V3P (No. 82) by ML-DFT-r2SCAN -> bulk modulus B 217 GPa
amorphous Si83Al17 oxynitride with 18% N by ML-r2SCAN+rVV10 (remark: a learned potential made the glass) -> formation energy -2.58 eV per atom